Surrogate-model predictions

estimated r2SCAN+rVV10 predicts that P-3m1 Sc2C(01-11) on Cmcm FeAl6(100) has a W_sep of 2.4 J/m².

estimated r2SCAN+rVV10 gives Ti(0001) on Ti-ended Ti5Si3(0001) (Mn5Si3 structure) (remark: this method has passed no lab check, and failed one on pairs that react) a W_sep of 4 J/m².

estimated r2SCAN+rVV10 predicts that rhombohedral NaYS2(0001) on a hexagonal CdS(0001)A substrate has a W_sep of 0.7 J/m².

estimated r2SCAN+rVV10 predicts that cubic GaSb(111)B on a rhombohedral SnSb2Te4(0001) substrate has a W_sep of 0.4 J/m².